Output of a DFT surrogate for known or invented materials (not simulated directly)

ML-DFT-HSE06 run on Rh₆Fe₃NbMg₃C₉ [C2/m] finished: estimated E_gap = 0.00 eV
ML-DFT-HSE06 run on Be₃Zn₂MgTe₆ [I4̄2d] finished: estimated E_gap = 2.81 eV
ML-DFT-HSE06 run on Nb₂TiO₇ [Ima2] finished: estimated E_gap = 3.57 eV
ML-DFT-HSE06 run on Ho₁₂Y₂₀Si₆Se₁₇S₆ [Pm] (remark: 4f levels left out) finished: estimated E_gap = 0.00 eV
ML-DFT-HSE06 run on Np7Nb3AsSe10 [R-3m] finished: estimated E_gap = 0.00 eV
ML-DFT-HSE06 run on LiMgVO4 [Imma] finished: estimated E_gap = 4.80 eV
ML-HSE06+D3 run on K₂NO₂Br [Amm2] finished: estimated E_gap = 4.49 eV
ML-DFT-HSE06 run on Mo₂SrO₆ [P4/m] finished: estimated E_gap = 0.13 eV
ML-DFT-HSE06 run on HgBaGeS₄ [Ama2] finished: estimated E_gap = 2.94 eV
ML-DFT-HSE06 run on In₂MgCu₂Se₅ [C222] finished: estimated E_gap = 1.08 eV
ML-DFT-HSE06 run on RhRuSrSi₂ [I4̄m2] finished: estimated E_gap = 0.00 eV
ML-DFT-HSE06 run on TaNaO₂ [P2₁/m] finished: estimated E_gap = 0.60 eV
ML-DFT-HSE06 run on SnPd₂Ca₅ [I4/mcm] finished: estimated E_gap = 0.00 eV
ML-DFT-HSE06 run on TaMg₄SrN₅ [Cmcm] finished: estimated E_gap = 3.33 eV
ML-DFT-HSE06 run on CsSbTe₂ [R3m] finished: estimated E_gap = 1.08 eV
ML-DD-RSH-CAM with spin-orbit coupling run on RuTiO₄ [Pmmm] finished: estimated E_gap = 1.69 eV
ML-DFT-HSE06 run on Li2Si2S5 [Pbcn] finished: estimated E_gap = 4.26 eV
ML-GW (G₀W₀@r2SCAN) run on Pb₃Mg₂CaO₉ [C222₁] finished: estimated E_gap = 2.17 eV
ML-DFT-HSE06 run on CdSr₂Rb₃F₉ [P3̄m1] finished: estimated E_gap = 7.07 eV
ML-GW (G₀W₀@r2SCAN) run on Bi₂Ir₂NbZn [P2₁] finished: estimated E_gap = 0.46 eV
an ML model of an optimally tuned hybrid with spin-orbit coupling run on CoGaAl₃MnO₈ [Pmma] finished: estimated E_gap = 4.60 eV
ML-DD-RSH-CAM with spin-orbit coupling run on Ga₃Mg₃N₅ [P1̄] finished: estimated E_gap = 3.15 eV
ML-DFT-HSE06 run on YLaGeS [Pm3̄m] finished: estimated E_gap = 0.00 eV
ML-DFT-HSE06 run on Zn₃LaRb₂F₁₂ [R3̄m] finished: estimated E_gap = 0.00 eV
ML-DFT-HSE06 run on Ba2(CN2)Cl2 [C2/m] finished: estimated E_gap = 5.34 eV
ML-DFT-HSE06 run on Li₂CsBr₂Cl [Cmcm] finished: estimated E_gap = 6.08 eV
ML-DFT-HSE06 run on ScTaSnC [P63mc] finished: estimated E_gap = 0.00 eV
ML-evGW0 run on InHgPS [R3m] finished: estimated E_gap = 1.00 eV
ML-DD-RSH-CAM with spin-orbit coupling run on Gd₂EuSe₄ [I4̄2d] finished: estimated E_gap = 1.95 eV
ML-DFT-HSE06 run on Sc4RuSe3 [Cmmm] finished: estimated E_gap = 0.00 eV
ML-DFT-HSE06 run on PbLiAgF₆ [P3̄1c] finished: estimated E_gap = 1.81 eV
ML-GW (G₀W₀@r2SCAN) run on Zn3I4Br2 [R-3m] finished: estimated E_gap = 4.10 eV